Estimates, from a fitted model

For each compound: ML-estimated bulk modulus [GPa]; ML-estimated linear thermal expansion coefficient [10⁻⁶/K]; ML-estimated maximum zone-centre phonon frequency [cm⁻¹]
TaPb is 110 10 180
CaHF is 62 19 884
AgGe₂P₃ is 80 7.7 416
Nb4Ni2O is 230 9 507
lead(IV) sulfide (PbS₂) is 56 16 471
Sc5Pd3 is 100 14 242
Li₀.₆N₀.₄Cu₀.₂₅Al₀.₂₅Co₀.₅O₂ is 78 14 1081
Gd₂Zr₃Cu₆C₂S₇ is 90 11 614
chromium selenide bromide (CrSeBr) is 19 18 294
Sc6Sb5 [C2/m] is 71 12 253
HfClMg is 53 16 312
MgSc6Ti6B2C2 is 100 9 638
Cs4SnI6 is 9 39 110
KC₈I₃N₆ [Pm3̄m] is 10 26 2309
ruthenium dinitride (RuN₂) is 340 4.8 895
Cs₃Mg₅Br₄Cl₉ is 18 30 376
KCeClO₄ is 34 25 892
BaGd₂O₄ is 110 12 585
K₂YP₂NO₁₀ is 38 22 1427
Sr₂Y(MnO₂)₄ is 120 12 596
As2H6 is 5.8 29 2794
CsNa2 is 3.9 57 148
KCaPO₄ is 62 17 1078
Sm1.56Bi0.44Ir2O7 is 190 7.4 688
Li₃Sb₀.₀₇As₀.₉₃ is 31 24 441
YbSc3Al2GeO11 is 190 6.7 838
HfCo₃ is 180 11 243
CrAuF₆ is 18 24 665
MnSb2 is 49 17 196
Br₆Na₃Tb is 16 35 206
Al₀.₈₉Te₀.₀₈B₁.₉₂ is 160 10 982
SbFeS₂ is 53 14 367